Learned estimates of DFT results for known or invented materials (not simulated directly):

BaCaAs2 [P-62m], at 300 K by ML-r²SCAN+rVV10 → median τ of heat-carrying phonons 13.2 ps
tetragonal YSi₂(101) on a hexagonal CdS(112̄0) substrate by ML-r²SCAN+rVV10 → interface dipole Δ -1.16 eV
Al₈As₈CoMgS₂ [C2] by ML-r2SCAN → mean vibrational frequency 234 cm-1
Si3Ga2Fe [P4/mmm] by ML-r2SCAN → imaginary part of the interband dielectric function at 3 eV 27.2